Crystal; Symmetry; Case; Functional; Remark; Result
CaAgIrRh₂; No. 164; -; ML-r²SCAN; -; plasma frequency 4.18 eV
YScAl4Bi2S12; I4/mcm; -; ML-r2SCAN+rVV10, without spin-orbit coupling, over all directions; -; mean electron mass 1.06 m_e
SrNb₂Se₃O₃; No. 55; -; ML-r2SCAN and HSE06; -; electronic permittivity 7.22
Fe₂Ni; No. 140; Ni–Fe antisite pair, charge: 0; ML-r²SCAN; -; energy to exchange two nearby atoms 0.17 eV
Ga₀.₁₈Ge₀.₁₄Se₀.₄₄S₀.₂₄ glass; -; -; ML-HSE; a learned potential made the glass; estimated gap without tail states 2.34 eV
Ca₂Ag₃Sn₅; No. 36; -; ML-r²SCAN; -; plasma frequency 3.17 eV
Ir₂FeAl; No. 225; -; ML-r²SCAN; -; plasma frequency 4.53 eV
NbSe₂–single-layer WSSe (S side down) interface; -; -; ML-r2SCAN+rVV10 with HSE06 band edges; this method failed a lab check; electron barrier 1.48 eV
LaLuO₃/CaHfO₃ heterostructure, pseudomorphic on CaHfO₃(001); -; -; an ML model of a dielectric-dependent hybrid + spin-orbit coupling; this method failed a lab check; hole barrier from the first layer into the second 0.93 eV
ReBe₂; No. 166; -; ML-r²SCAN; -; phonon-limited resistivity at 300 K 16.0 μΩ cm
tetragonal InGaP₂(100) [zincblende (110)]/tetragonal Ca₄Sb₂O(001) stack; -; -; ML-r2SCAN+rVV10; this method failed a lab check; work of separation 0.58 J/m²
amorphous Ge35B34Si31 oxide; -; -; ML-r²SCAN; a learned potential made the glass; static dielectric constant 4.33
IrTe2 on Si(111); -; -; ML-r2SCAN with HSE06 band edges; this method failed a lab check; electron barrier 0.56 eV
Ti₂Nb₄O₉; No. 165; -; ML-r2SCAN+U; without LO-TO splitting; top optical phonon 697 cm-1
WSi₂(110)–single-layer GeSe interface; -; -; ML-r2SCAN+rVV10; -; unrelaxed work of separation 1.59 J/m²
ZrRhAl; No. 62; -; ML-r2SCAN+rVV10; -; shear modulus 40.7 GPa
InₓGa₁₋ₓP (x = 0.9375)/AlₓGa₁₋ₓAs (x = 0.4375) heterostructure, pseudomorphic on GaAs(001); -; -; ML-HSE06 + spin-orbit coupling; this method failed a lab check; electron barrier from the first layer into the second 0.54 eV
film of Al₀.₈Ge₀.₂N₁.₀₇ on single-layer WSe₂; -; -; ML-r2SCAN with hybrid band edges; "a learned potential made the glass; this method failed a lab check"; electron barrier 0.69 eV
Bi on CdS(0001); -; -; ML-r²SCAN; -; interface energy 0.47 J/m²
yttrium niobate; No. 88; -; ML-HSE; -; estimated band gap 5.50 eV
Li4AlSi4Ni3; Cmc21; -; ML-r2SCAN, quasi-harmonic to first order; -; mean linear thermal expansion at 300 K by r2SCAN 16.2 10⁻⁶/K
Mn₂Si(P₂O₇)₂(1 0 0) surface; No. 15; from the bulk band edges; ML-HSE; -; ionization energy 7.04 eV
HfCu₂Zn₁₀; No. 69; -; ML-r²SCAN; -; bulk modulus 118 GPa
Sc₆Si₁₁Mo₁₁Au₁₀; No. 123; -; ML-r²SCAN; -; energy of formation -0.52 eV/atom
crystalline MoVN₂ electrode on ZrO₂, with 2 O/nm² at the interface; -; -; ML-r²SCAN; a learned potential made the glass; unrelaxed work of separation 3.19 J/m²
hafnium lanthanum oxynitride glass (La/(Hf+La) = 0.44, N/(N+O) = 0.6); -; -; ML-r²SCAN; a learned potential made the glass; static dielectric constant 25.7
InₓGa₁₋ₓAs (x = 0.4375)/CdₓMg₁₋ₓSe (x = 0.0625) heterostructure, pseudomorphic on In₀.₁₂₅Al₀.₈₇₅As(001); -; -; ML-HSE06 + spin-orbit coupling; this method failed a lab check; hole barrier from the first layer into the second 1.75 eV
L12 ScRh₃(111)/hexagonal CaIn₂P₂(0001); -; -; ML-r2SCAN+rVV10 with HSE06 band edges; this method failed a lab check; electron barrier 1.09 eV
Zr₄ZnGa; No. 124; -; ML-r²SCAN; -; energy of formation -0.34 eV/atom
CsCrP2S7; C2; -; ML-r²SCAN; -; mean electron mass 5.3 m_e
Ra₂PtScO₆; No. 225; -; ML-r²SCAN; -; plasma frequency 1.63 eV
Ta2VBr6Cl3O3; Iba2; -; ML-r2SCAN+rVV10; -; shear modulus 8.9 GPa